Compound  Functional  Remark  ΔE_c (barrier for electrons) [eV]
4H-SiC–Ca0.6Ga0.4O1.2 interface  ML-r2SCAN with hybrid band edges  a learned potential made the glass; this method failed a lab check  -0.6
GaN–Lu0.6Cd0.4O0.79N0.34 interface  ML-r2SCAN with hybrid band edges  a learned potential made the glass; this method failed a lab check  -0.3
Si–NdLuO3 interface  ML-r2SCAN with hybrid band edges, after melting in r2SCAN  this method failed a lab check; 4f levels left out  1.7
amorphous GaScO3 on GaN  ML-r2SCAN with hybrid band edges  a learned potential made the glass; this method failed a lab check  1.2
amorphous Mg0.7Y0.3O1.15 on GaP  ML-r2SCAN with hybrid band edges  a learned potential made the glass; this method failed a lab check  1.1
GaN–Ga0.7B0.3O1.5 interface  ML-r2SCAN with hybrid band edges  a learned potential made the glass; this method failed a lab check  1.3
SiGe–TiO2 interface  ML-r2SCAN with hybrid band edges  a learned potential made the glass; this method failed a lab check  0.4
amorphous B2Zn2O5 on monolayer MoS2  ML-r2SCAN with hybrid band edges  a learned potential made the glass; this method failed a lab check  1.9
amorphous Be1O0.61N0.26 on GaN  ML-r2SCAN with hybrid band edges  a learned potential made the glass; this method failed a lab check  2.7
amorphous Y0.6Ga0.4O1.5 on Si  ML-r2SCAN with hybrid band edges  a learned potential made the glass; this method failed a lab check  1.0
monolayer WS2–Ta0.6Mg0.4O1.9 interface  ML-r2SCAN with hybrid band edges  a learned potential made the glass; this method failed a lab check  1.5
4H-SiC–Al0.8Sc0.2O1.29N0.14 interface  ML-r2SCAN with hybrid band edges  a learned potential made the glass; this method failed a lab check  1.0